Surrogate-model predictions

ferroelectric orthorhombic HfO2, K-vacancy pair (K_i–V_Hf) by ML-HSE -> Eb (positive = bound) for neutral defects 6.28 eV